The following values are all machine-learning estimates of the named functional's results, rather than calculations or measurements. Some random noise has been added.

At the estimated r²SCAN+rVV10 level, the relaxed work of adhesion for PdCoO2(01-12) covered first with nitrogen at a dose of 4.4e14 cm^-2 and then with Pd(001) (remark: this method has passed no lab check, and failed one on pairs that react) is 1.7 J/m2.
For the W(110)/tungsten carbide-type TaN(10-10) stack with carbon impurities at 9.5e14 cm⁻² between the layers (remark: this method has passed no lab check, and failed one on pairs that react), the relaxed work of separation at the estimated r²SCAN+rVV10 level of theory is about 1.7 J/m2.
The estimated DFT-r2SCAN result for the work of separation (relaxed separated slabs minus the joined interface, per unit area, with the impurity on its preferred side) of LiTaO3(10-10) covered first with fluorine at a dose of 2.1e14 cm^-2 and then with Cu(111) (remark: not checked against measurements) is about 0.74 J/m2.
In this work, the relaxed adhesion energy (work per area to split the interface, minimized over which surface keeps the impurity) for a film of Au(111) on Pd-terminated PdCoO2(0001) with chlorine at a dose of 8.3e14 cm^-2 at the interface (remark: not checked against measurements) at the estimated DFT-r2SCAN level is about 0.3 J/m2.
For the Mo(110)/YF3(010) interface after the addition of fluorine at a coverage of 0.42 ML (remark: this method failed a lab check: a work of adhesion's change between two substrates), the relaxed interfacial work of separation expected from estimated r²SCAN+rVV10 is about 1.0 J/m2.
Using estimated r²SCAN+rVV10, we find that the film-substrate work of separation (including relaxation, with the impurity remaining on the surface where it is more stable) for TiN(001)/C49-type TiSi2(111) with a sheet density of 5.8e14 hydrogen atoms per cm² between film and substrate (remark: this method has passed no lab check, and failed one on pairs that react) is 1.2 J/m2.
Checked the estimated DFT-r2SCAN work of separation for Ta2C(01-11) coated with Ce(001), with 3.8 fluorine atoms per square nanometre at the boundary (remark: not checked against measurements) and got about 2.72 J/m2.
For the interface between Au(001) and CoSi(110) containing 8.6 atoms of hydrogen per square nanometre (remark: not checked against measurements), we find the estimated DFT-r2SCAN relaxed work of separation (impurity left on the energetically preferred surface) to be about 1.3 J/m2.
We report the estimated DFT-r2SCAN work of separation (relaxed, with the impurity staying on whichever surface gives the lower energy) for Rh(111)/KTaO3(110) with chlorine impurities at 8.9e14 cm⁻² between film and substrate (remark: not checked against measurements) as about 0.00 J/m2.
Estimated r²SCAN+rVV10 | TiAl-terminated Ti3AlC(001) coated with Sr(111), with 4.3 atoms/nm² of oxygen at the boundary (remark: this method has passed no lab check, and failed one on pairs that react) | relaxed work of adhesion | about 1.1 J/m2
For reference, the estimated DFT-r2SCAN relaxed separation work for Ag(111) on Ta-terminated tungsten carbide-type TaN(10-11) with 1/3 ML of sulfur between them (remark: not checked against measurements) is about 0.9 J/m2.
In the case of NiAl(110) on WB(112) with chlorine impurities at 1.1e15 cm⁻² between them (remark: not checked against measurements), the work of adhesion (energy per area to part the interface into relaxed surfaces, leaving the impurity where the energy is lower) from estimated DFT-r2SCAN is 0.65 J/m2.
